Neural-network predictions (not first-principles results).

[ML-DFT (r2SCAN)] ZnO(10-10)–HfNi2Si2 interface: interface energy per unit area = -0.12 J/m²
[ML-r2SCAN+U] Ga2CrVO6 in R3: incompressibility = 225 GPa
[ML-HSE06 + spin-orbit coupling] InxGa1−xSb (x = 0.125)/InxGa1−xP (x = 0.8125) heterojunction on a (001) InP substrate (remark: this method failed a lab check): valence band discontinuity ΔEv (positive if higher in In0.125Ga0.875Sb) = 1.26 eV
[ML-r2SCAN+rVV10] Rb4Te4V in P42/nmc, No. 137: estimated electronic band gap = 0.37 eV